These calculated values have been blurred a little, so none is exact

When the Cl_O-V_O complex in α-Al2O3 is calculated with approximate HSE06, the pair binding energy (Cl_O(+1) + v_O(0) → Cl_O–v_O(+1)) is 0.95 eV.